Pd (100)/Sb2Te (0001) interface / ML-r2SCAN+rVV10 / contact potential 0.83 eV
BaPd (010)/K (111) interface / ML-r2SCAN+rVV10 / contact potential -0.02 eV